Approximate values from a learned model for possibly hypothetical materials (not simulated directly):

1. Sc2B3C [Cmcm], (021) surface: ML-r²SCAN E_ads(S) from r2SCAN -3.3 eV
2. tetragonal Pt₂AlNb₃ [P4/mmm, tetragonal], (100) face: an ML model of the study of adsorption in HSE06 (starting from r2SCAN's structures) CO adsorption energy (HSE06) -2.4 eV
3. MnFe3S4 [P-42m], (100) surface: ML-r²SCAN E_ads(O) from r2SCAN 1.0 eV
4. Zr2Nb2C3 [C2/m], (021) surface: ML-r²SCAN E_ads(F) from r2SCAN -2.9 eV
5. monoclinic Ti₃Ba₂P₄O₁₈ [P2₁/c, monoclinic], (100) face: an ML model of the study of adsorption in HSE06 (starting from r2SCAN's structures) CO adsorption energy (HSE06) -0.2 eV
6. tetragonal Ni₇Fe₅ [P4/mmm, tetragonal], (101) face: ML-RPBE E_ads(H) from RPBE -0.5 eV
7. monoclinic Zn₉Ge₂SiBiAs₅ [C2, monoclinic], (100) face: ML-RPBE DFT-RPBE CO adsorption energy -0.2 eV
8. hexagonal Hf₃₆Si₁₇C₁₈Sb [P6̄m2, hexagonal], (0001) face: an ML model of the study of adsorption in HSE06 (starting from r2SCAN's structures) adsorption energy E_ads of H at the HSE06 level -1.4 eV
9. tetragonal Hf₂SiAs₃ [P4̄m2, tetragonal], (001) face: ML-RPBE E_ads(N) from RPBE 0.6 eV
10. Rh2SnGa [Fm-3m], (331) surface: ML-RPBE E_ads(H) from RPBE 0.0 eV
11. MgInCu8 [I4/m], (310) surface: an ML model of the study of adsorption in HSE06 (starting from r2SCAN's structures) adsorption energy E_ads of H at the HSE06 level -0.4 eV
12. orthorhombic ordered Ga₀.₂₅In₀.₅Al₀.₂₅N [Pna2₁, orthorhombic], (010) face: ML-RPBE DFT-RPBE CO adsorption energy -0.8 eV
13. V3Cr6O11 [P-3m1], (01-12) surface: an ML model of the study of adsorption in HSE06+D4 (starting from r2SCAN's structures) H* adsorption energy ΔE_ads (hybrid DFT, HSE06+D4) -0.5 eV
14. monoclinic Ti₅BeN₆ [Pm, monoclinic], (001) face: ML-RPBE DFT-RPBE CO adsorption energy -0.6 eV
15. hexagonal Sn₃PdIr₂Y₃ [P6̄2m, hexagonal], (101̄0) face: ML-r²SCAN E_ads(H) from r2SCAN -0.8 eV
16. SrGaGe [P3m1], (11-23) surface: ML-r²SCAN E_ads(H) from r2SCAN -0.3 eV